# Approximate values from a learned model for possibly hypothetical materials

In2GaCoO6 (P-6m2, #187) was studied in ML-DFT-HSE06, where its predicted energy gap equals 3.16 eV.